Predictions of a model fitted to DFT for known or invented materials (not calculations)

Ni5CoTe12 (C2/m, no. 12), (10-1) surface plane
functional: ML-r2SCAN+rVV10
work function: 4.9 eV

Mo2Fe3Rh (P-3m1, no. 164), (10-11) surface plane
functional: ML-r2SCAN
work function: 4.1 eV